Machine-learning estimates, not calculations

ML-predicted HSE06 gives a complex of substitutional Ag on the Si sublattice and a Si_i interstitial in silicon a binding energy (positive if they attract) (Ag_Si(0) + Si_i(+1) → Ag_Si–Si_i(+1)) of 3.14 eV.